Machine-learning estimates for possibly hypothetical materials

When B14 Cu1 O47 Pb7 Pd9 (Cc, No. 9) is calculated with ML-r2SCAN meta-GGA, the shear modulus is 52 GPa.
When a film of cubic Ba2MgWO6 (100) on orthorhombic RuAs2 (101) is calculated with ML-r2SCAN+rVV10 with HSE06 band edges, the VBO (Ba2MgWO6 relative to RuAs2) is -2.6 eV.